Estimates from a network trained on simulations

crystal  space group  case  theory  remark  result
YScO3(110) covered by B(01-12)  -  -  ML-r²SCAN+rVV10  this method failed a lab check  ideal work of separation (W_sep) 2.68 J/m2
two-layer GaVTe  -  -  ML-r²SCAN+rVV10  this method failed a lab check  work of adhesion (Wad) 0.369 J/m2
C5H11Cl2NO2PtS  P1  -  ML-r²SCAN+rVV10  -  me* 5.5 mₑ
Zr3Fe on amorphous ZrO2  -  -  ML-r²SCAN  a learned potential made the glass; this method failed a lab check  eWF 3.69 eV
Na2GdAlSe5  Cmc21  -  ML-r²SCAN  -  shear modulus μ 14.1 GPa
YGeBO5  C2/c  pair of B_O and O_B antisite defects, charge: 0  ML-r²SCAN  -  energy cost of swapping two nearby atoms 9.15 eV
non-crystalline Si–Sb–Se–S (15 at.% Si, 15 at.% Sb, 31 at.% Se and 39 at.% S)  -  -  an ML model of a learned potential  -  density ρ 3.30 g/cm3
NbIrSeS3  Pm  -  ML-optB88-vdW  -  estimated E_gap 0.06 eV